All values below are estimates from a machine-learned model of what the named method would give, not calculations or measurements. Some random noise has been added.

Estimated r2SCAN+rVV10 predicts the work of separation for Pt(001) on Pd2Si(11-21) (Fe2P structure) with B impurities at 3.8e14 cm⁻² trapped beneath the film (remark: this method has passed no lab check, and failed one on pairs that react) to be 3.4 J/m2.
For a system consisting of TiN(001) on molybdenum disilicide-type WSi2(001) with an amount of Cl equivalent to 0.10 ML trapped beneath the film (remark: not checked against measurements), the estimated r2SCAN impurity-modified work of separation is 0.2 J/m2.
Here the neutral binding energy (referenced to the two isolated neutral defects, positive if pairing is favoured) for a defect pair in SiGe, ordered as zinc blende (the real alloy is random) with interstitial Li next to a single Fe interstitial is given by estimated HSE06 as 0.7 eV.
In this work, the interfacial segregation energy for an interface between Ta (bcc) and Si(110) containing interstitial C (remark: an idealized interface) at the estimated r2SCAN level is about -2.3 eV.
This section concerns the Pb(001)/Si-ended A15-type Mo3Si(110) junction incorporating a sheet density of 6.4e14 P atoms per cm² (remark: this method has passed no lab check, and failed one on pairs that react), whose work of separation (relaxed separated slabs minus the joined interface, per unit area, with the impurity on its preferred side) in estimated r2SCAN+rVV10 is 0.63 J/m².
If estimated HSE06 is used for a pair of adjacent defects in θ-Al2O3 comprising In at a site normally held by Al and the F_i defect, the resulting neutral-state binding energy is 1.7 eV.
